Formula  Theory  Remark  Result
CdMgO (12.5% Cd)/aluminum nitride heterostructure, pseudomorphic on ZnO(10−10)  ML-HSE06 with spin–orbit coupling  this method failed a lab check  conduction-band offset (AlN minus Cd0.125Mg0.875O) 0.84 eV
Hg0.5Zn0.5S0.3125Se0.6875/indium phosphide heterostructure, pseudomorphic on InP(001)  ML-HSE06 with spin–orbit coupling  this method failed a lab check  conduction-band offset (InP minus Hg0.5Zn0.5S0.3125Se0.6875) 0.54 eV
InGaAs (68.75% In)/In0.5625Al0.4375As0.625P0.375 heterostructure, pseudomorphic on InP(001)  ML-HSE06 with spin–orbit coupling  this method failed a lab check  conduction-band offset (In0.5625Al0.4375As0.625P0.375 minus In0.6875Ga0.3125As) 0.70 eV
indium phosphide/InAlAs (43.75% In) heterostructure, pseudomorphic on InAs(001)  ML-HSE06 with spin–orbit coupling  this method failed a lab check  conduction-band offset (In0.4375Al0.5625As minus InP) 0.25 eV
AlGaAs (6.25% Al)/In0.5Al0.1875Ga0.3125As heterostructure, pseudomorphic on GaP(001)  ML-HSE06 with spin–orbit coupling  this method failed a lab check  conduction-band offset (In0.5Al0.1875Ga0.3125As minus Al0.0625Ga0.9375As) -0.40 eV
Cd0.875Mg0.125S0.9375Te0.0625/Cd0.5625Mg0.4375S on Zn0.75Cd0.25Se(001)  ML-HSE06 with spin–orbit coupling  this method failed a lab check  conduction-band offset (Cd0.5625Mg0.4375S minus Cd0.875Mg0.125S0.9375Te0.0625) 0.40 eV
CdMgTe (62.5% Cd)/HgCdTe (43.75% Hg) heterostructure, pseudomorphic on CdTe(001)  ML-HSE06 with spin–orbit coupling  this method failed a lab check  conduction-band offset (Hg0.4375Cd0.5625Te minus Cd0.625Mg0.375Te) -0.88 eV
ZnCdSe (87.5% Zn)/InGaP (43.75% In) heterostructure, pseudomorphic on GaAs(110)  ML-HSE06 with spin–orbit coupling  this method failed a lab check  conduction-band offset (In0.4375Ga0.5625P minus Zn0.875Cd0.125Se) 0.18 eV
In0.25Ga0.75As0.625Sb0.375/gallium antimonide heterostructure, pseudomorphic on CdTe(110)  ML-HSE06 with spin–orbit coupling  this method failed a lab check  conduction-band offset (GaSb minus In0.25Ga0.75As0.625Sb0.375) 0.62 eV
Al0.875Ga0.125As0.0625Sb0.9375/In0.25Al0.75As0.3125Sb0.6875 heterostructure, pseudomorphic on GaSb(110)  ML-HSE06 with spin–orbit coupling  this method failed a lab check  conduction-band offset (In0.25Al0.75As0.3125Sb0.6875 minus Al0.875Ga0.125As0.0625Sb0.9375) -0.10 eV
AlAsSb (93.75% Sb)/AlAsSb (87.5% Sb) heterostructure, pseudomorphic on GaSb(001)  ML-HSE06 with spin–orbit coupling  this method failed a lab check  conduction-band offset (AlAs0.125Sb0.875 minus AlAs0.0625Sb0.9375) -0.04 eV
ZnSe/Al0.25Ga0.75As0.0625P0.9375 on InP(001)  ML-HSE06 with spin–orbit coupling  this method failed a lab check  conduction-band offset (Al0.25Ga0.75As0.0625P0.9375 minus ZnSe) -0.12 eV
GaAs0.5Sb0.5/In0.0625Al0.75Ga0.1875As0.125Sb0.875 on AlAs0.6875Sb0.3125(001)  ML-HSE06 with spin–orbit coupling  this method failed a lab check  conduction-band offset (In0.0625Al0.75Ga0.1875As0.125Sb0.875 minus GaAs0.5Sb0.5) 0.25 eV
In0.3125Al0.6875As0.3125P0.6875/GaAs0.875P0.125 on Al0.25Ga0.75P(001)  ML-HSE06 with spin–orbit coupling  this method failed a lab check  conduction-band offset (GaAs0.875P0.125 minus In0.3125Al0.6875As0.3125P0.6875) 0.44 eV
InGaP (62.5% In)/Al0.5Ga0.5As0.75Sb0.25 heterostructure, pseudomorphic on In0.375Al0.625As(001)  ML-HSE06 with spin–orbit coupling  this method failed a lab check  conduction-band offset (Al0.5Ga0.5As0.75Sb0.25 minus In0.625Ga0.375P) 0.42 eV
GaAsSb (50% Sb)/In0.25Al0.375Ga0.375Sb heterostructure, pseudomorphic on InAs(001)  ML-HSE06 with spin–orbit coupling  this method failed a lab check  conduction-band offset (In0.25Al0.375Ga0.375Sb minus GaAs0.5Sb0.5) 0.73 eV
In0.875Al0.125As/In0.75Al0.25P on InP(001)  ML-HSE06 with spin–orbit coupling  this method failed a lab check  conduction-band offset (In0.75Al0.25P minus In0.875Al0.125As) 0.63 eV
InAlAs (18.75% In)/InGaAs (50% In) heterostructure, pseudomorphic on In0.4375Al0.5625P(001)  ML-HSE06 with spin–orbit coupling  this method failed a lab check  conduction-band offset (In0.5Ga0.5As minus In0.1875Al0.8125As) -0.51 eV
cadmium selenide/Ga0.125Al0.875As0.125P0.875 heterostructure, pseudomorphic on GaSb(001)  ML-HSE06 with spin–orbit coupling  this method failed a lab check  conduction-band offset (Ga0.125Al0.875As0.125P0.875 minus CdSe) 0.36 eV
HgMgTe (62.5% Hg)/CdSTe (93.75% Te) heterostructure, pseudomorphic on CdTe(001)  ML-HSE06 with spin–orbit coupling  this method failed a lab check  conduction-band offset (CdS0.0625Te0.9375 minus Hg0.625Mg0.375Te) 0.33 eV
SiGe (28.125% Ge)/SiGe (34.375% Ge) heterostructure, pseudomorphic on Ge0.9Sn0.1(001)  ML-HSE06 with spin–orbit coupling  this method failed a lab check  conduction-band offset (Si0.65625Ge0.34375 minus Si0.71875Ge0.28125) 0.05 eV
In0.6875Al0.1875Ga0.125P/GaAs0.8125P0.0625Sb0.125 heterostructure, pseudomorphic on Zn0.75Cd0.25Se(001)  ML-HSE06 with spin–orbit coupling  this method failed a lab check  conduction-band offset (GaAs0.8125P0.0625Sb0.125 minus In0.6875Al0.1875Ga0.125P) -0.22 eV
InAsP (93.75% P)/In0.125Al0.875As0.5625Sb0.4375 heterostructure, pseudomorphic on AlP0.1875Sb0.8125(001)  ML-HSE06 with spin–orbit coupling  this method failed a lab check  conduction-band offset (In0.125Al0.875As0.5625Sb0.4375 minus InAs0.0625P0.9375) 0.70 eV
SiGe (34.375% Ge)/GeSn (6.25% Sn) heterostructure, pseudomorphic on Ge(110)  ML-HSE06 with spin–orbit coupling  this method failed a lab check  conduction-band offset (Ge0.9375Sn0.0625 minus Si0.65625Ge0.34375) 0.16 eV
AlAsSb (93.75% Sb)/Hg0.375Mg0.625S0.625Se0.375 heterostructure, pseudomorphic on InP(001)  ML-HSE06 with spin–orbit coupling  this method failed a lab check  conduction-band offset (Hg0.375Mg0.625S0.625Se0.375 minus AlAs0.0625Sb0.9375) -0.83 eV
Hg0.5625Zn0.4375Te/Hg0.25Mg0.75Te on CdTe(001)  ML-HSE06 with spin–orbit coupling  this method failed a lab check  conduction-band offset (Hg0.25Mg0.75Te minus Hg0.5625Zn0.4375Te) 0.78 eV
In0.75Ga0.25As/InP on In0.25Ga0.75As(110)  ML-HSE06 with spin–orbit coupling  this method failed a lab check  conduction-band offset (InP minus In0.75Ga0.25As) 0.39 eV
SiGe (43.75% Ge)/germanium heterostructure, pseudomorphic on Si0.75Ge0.25(001)  ML-HSE06 with spin–orbit coupling  this method failed a lab check  conduction-band offset (Ge minus Si0.5625Ge0.4375) 0.24 eV
indium antimonide/ZnMgTe (25% Zn) heterostructure, pseudomorphic on InSb(110)  ML-HSE06 with spin–orbit coupling  this method failed a lab check  conduction-band offset (Zn0.25Mg0.75Te minus InSb) 1.06 eV
Al0.5625Ga0.4375As0.875Sb0.125/Al0.6875Ga0.3125As on GaAs(110)  ML-HSE06 with spin–orbit coupling  this method failed a lab check  conduction-band offset (Al0.6875Ga0.3125As minus Al0.5625Ga0.4375As0.875Sb0.125) 0.01 eV
InGaAs (18.75% In)/In0.375Al0.625As0.5P0.5 heterostructure, pseudomorphic on GaP(001)  ML-HSE06 with spin–orbit coupling  this method failed a lab check  conduction-band offset (In0.375Al0.625As0.5P0.5 minus In0.1875Ga0.8125As) -0.14 eV
In0.6875Ga0.3125As0.5625P0.4375/germanium heterostructure, pseudomorphic on GaAs(001)  ML-HSE06 with spin–orbit coupling  this method failed a lab check  conduction-band offset (Ge minus In0.6875Ga0.3125As0.5625P0.4375) 0.25 eV